Estimates, from a fitted model

ML-estimated band gap [electron-volts]:
Zn₃LiSn₂O₆: 2.8
AgGdGeTe4: 0.63
Na₀.₈Rb₀.₂C: 4.2
Pd(ClO3)2: 2.4
Al₀.₈₅Ga₀.₁₅HO₂: 7.2
Al₀.₀₀₃Ga₀.₉₉₇P: 2.3
Ba2CdSb2: 0.75
Ag₁₂As₄S₁₃: 2.1
RbMgGaTe₃: 1.8
As0.8H0.2: 1.2
ZnTl₀.₀₅Cu₁.₉₅SiS₄ (space group Pmn2₁): 2.9
Cs2GeAs2Se9: 1.7
K₆Ba₂HgP₄: 1.2
As0.3P1.7Pb3S8: 2.3
Sn₀.₉₈Ge₀.₀₂S (space group Pnma): 1.1
SmTlS₂: 2.0
Ba₂SrMoO₆: 2.8
CsCoAsO₄: 3.3
Cu0.42Bi1.92Ga0.08Se3: 0.70
Ni2SO: 1.1
Ca₁₀Ge₁₆B₅.₉₅Si₀.₀₅O₅₁: 5.5
Hg₂As₃I (space group C2/c): 1.3
RbLa₀.₇₅Eu₀.₂₅O₂: 3.6
K₂Sr₃Te₄: 3.0
ScCuCa0.0255Sr0.0045O2: 4.0
Mn5Ir1.5Ru1.5O14 (space group P63/m): 0.9
SnS₀.₉₉O₀.₀₁: 1.1
ErTaTe₄: 0.29
Sr₂IrTaO₆: 2.4
BaCu₀.₀₃Ag₁.₉₇SnSe₄: 1.4
NiH₈Br₂O₄: 4.1
Ag2RuO3: 0.8